| compound | symmetry | functional | n(589 nm) |
|---|---|---|---|
| RaSiO3 | P6_3/mmc, No. 194 | an ML model of an independent-particle absorption spectrum (r2SCAN, shifted to HSE06's gap) | 1.85 |
| Cs2YNbBi2O8 | P-1, No. 2 | ML-r2SCAN shifted to the HSE06 gap + spin-orbit coupling | 2.08 |
| Li2SrCeO4 | P-1, No. 2 | ML-r2SCAN shifted to the HSE06 gap | 1.94 |
| ScF2Cl | P2_1/m, No. 11 | ML-r2SCAN+rVV10 shifted to the HSE06 gap | 1.68 |
| K3Na2IO6 | C2/m | ML-r2SCAN shifted to the HSE06 gap | 1.69 |
| MgGaO(BO3) | Ccc2, No. 37 | ML-r2SCAN shifted to the HSE06 gap | 1.66 |
| Sr2TaMoO6 | I4/m, No. 87 | ML-r2SCAN shifted to the HSE06 gap | 2.44 |
| Ba2SrS3 | P-3m1, No. 164 | ML-r2SCAN+rVV10 shifted to the HSE06 gap | 2.18 |
| CsFeF3 | Pm-3m | ML-r2SCAN+U shifted to the HSE06 gap | 1.60 |
| Rb4Np3O10 | Cmmm, No. 65 | ML-r2SCAN+U shifted to the HSE06 gap | 2.09 |
| MnFe2Ti3(PO4)6 | P1 | ML-r2SCAN+U shifted to the HSE06 gap | 1.88 |
| (H3O)NO3 (nitric acid monohydrate) | Pna2_1, No. 33 | ML-r2SCAN+rVV10 shifted to the HSE06 gap | 1.60 |
| Ba2LaBiAs2O10 | P-1, No. 2 | ML-r2SCAN shifted to the HSE06 gap | 1.91 |
| Al7Si2Se8 | Pmma, No. 51 | ML-r2SCAN+rVV10 shifted to the HSE06 gap | 2.71 |
| PuIBrCl | Imm2, No. 44 | ML-r2SCAN+rVV10 shifted to the HSE06 gap | 1.97 |
| KLiYF5 | C2/c | ML-r2SCAN shifted to the HSE06 gap | 1.40 |
| Ba3BiGaO6 | P2_1/c, No. 14 | ML-r2SCAN shifted to the HSE06 gap | 2.08 |
| Mo2Rh2InSb | I-42d, No. 122 | ML-r2SCAN shifted to the HSE06 gap | 5.91 |
| CsCoUS3 | Cmcm, No. 63 | ML-r2SCAN+rVV10 shifted to the HSE06 gap | 2.89 |
| La2MgSnO6 | P31m, No. 157 | an ML model of an independent-particle absorption spectrum (r2SCAN, shifted to HSE06's gap) | 2.03 |
| BiAu3F12 | R3, No. 146 | ML-r2SCAN+rVV10 shifted to the HSE06 gap | 1.83 |
| Cs2Ga3Te4 | Fmmm, No. 69 | ML-r2SCAN+rVV10 shifted to the HSE06 gap | 2.97 |
| Ag5I4Cl | Fddd | ML-r2SCAN shifted to the HSE06 gap + spin-orbit coupling | 2.49 |
| BaGaSbO | P6_3mc, No. 186 | ML-r2SCAN shifted to the HSE06 gap | 3.45 |
| Ho2Mn(MoO4)2(TeO3)2 | P-1, No. 2 | ML-r2SCAN+U shifted to the HSE06 gap | 2.15 |
| Cs2Li2PuPaBr10 | P21 | ML-r2SCAN+rVV10 shifted to the HSE06 gap | 1.77 |
| Ge14F20Mg2O10 | P-1 | ML-r2SCAN+rVV10 shifted to the HSE06 gap | 1.82 |
| LaH2F | P-43n, No. 218 | ML-r2SCAN+rVV10 shifted to the HSE06 gap | 2.20 |
| gamma-Sr2GeSe4 | - | ML-r2SCAN+rVV10 shifted to the HSE06 gap | 2.53 |
| S4At2O15 | P1, No. 1 | ML-r2SCAN+rVV10 shifted to the HSE06 gap | 1.87 |
| KRb2TlSe2O8 | R-3, No. 148 | ML-r2SCAN shifted to the HSE06 gap + spin-orbit coupling | 1.76 |
| CsAg2BiMoF12 | Cc, No. 9 | ML-r2SCAN shifted to the HSE06 gap | 1.84 |